compound	theory	remark	formation energy per atom (E_form) [eV per atom]
Te44Se42As14 glass	ML-r²SCAN+rVV10	a learned potential made the glass	0.08
amorphous H39W34Si27 at 2.467 g/cm³	ML-r²SCAN+rVV10	a learned potential made the glass	0.28
non-crystalline Ni50Fe30Zr13Al7	ML-DFT (r2SCAN)	a learned potential made the glass	-0.14
Nb2O5-TiO2 glass (31.9 mol% TiO2, balance Nb2O5)	ML-r²SCAN+rVV10	a learned potential made the glass	-2.92